Hf2TcNi in Fm-3m by ML-r2SCAN => bulk modulus 180 GPa
Y24Fe7GeO48 in P-1, #2 by ML-r2SCAN+U => bulk modulus 153 GPa